{"formula": "TlTcO5", "sg": "I-4", "xc": "ML-DFT-r2SCAN", "density of states effective mass for electrons [m_0]": 1.48}
{"formula": "Cs4Tl3CuBr10", "sg": "I4mm", "xc": "ML-r²SCAN + SOC", "valence-band spin splitting Δv [meV]": 1.67}
{"formula": "TiFeAs2", "sg": "Pmn21", "xc": "ML-DFT-r2SCAN", "square root of the mean-square Fermi velocity [×10⁵ m/s]": 2.47}
{"formula": "YInO3(10-10) [P63cm] deposited on Li3PO4(101) [Pnma]", "xc": "ML-r²SCAN+rVV10 with HSE06 band edges", "CBO (film − the substrate) [eV]": -3.22}
{"formula": "BiAsTe3", "sg": "P21/m", "case": "Cr on As's site", "xc": "ML-r²SCAN+rVV10, against HSE06's band edges", "deepest defect level measured from the nearest band edge [eV]": 0.251}
{"formula": "YbThI4", "sg": "C2/m", "xc": "ML-r²SCAN+rVV10", "estimated energy gap including spin-orbit interaction [eV]": 0.03}
{"formula": "MgZr3Sc4AlAu3", "sg": "Pmmm", "xc": "ML-DFT-r2SCAN", "elastic tensor component C12 [GPa]": 73}
{"formula": "SrZrPd2Ge4", "sg": "Amm2", "xc": "ML-DFT-r2SCAN", "K [GPa]": 95}
{"formula": "SrZnS2", "sg": "Pmn21", "xc": "ML-GW (G0W0 from r²SCAN)", "estimated energy gap including spin-orbit interaction [eV]": 3.50}
{"formula": "Cu3Mg(OK)6Cl2", "sg": "P-3m1", "xc": "ML-r²SCAN+rVV10", "vibrational contribution to the free energy at 600 K [meV/atom]": -119}
{"formula": "Sc5CuAl4", "sg": "P4/mmm", "xc": "ML-DFT-r2SCAN", "reflectance at a wavelength of 450 nm [%]": 52.9}
{"formula": "CaSc3Pt4", "sg": "P4/mmm", "xc": "ML-DFT-r2SCAN", "reflectance at a wavelength of 633 nm [%]": 68.1}
{"formula": "strontium aluminum fluoride (SrAlF5)", "sg": "C2/c", "xc": "ML-r²SCAN + SOC", "k-linear conduction-band spin-splitting coefficient [eV Å]": 0.0000}
{"formula": "W2MnIr9", "sg": "P4/mmm", "xc": "ML-DFT-r2SCAN", "ωp,min [eV]": 3.85}
{"formula": "C8H6F3IO6Se", "sg": "P-1", "xc": "ML-r²SCAN + SOC", "Eg (r2SCAN+SOC) [eV]": 3.47}
{"formula": "LiPbPO4", "sg": "Pna21", "xc": "ML-r²SCAN shifted to the HSE06 gap + SOC", "direct optical absorption onset E_onset at 10 μm⁻¹ [eV]": 5.06}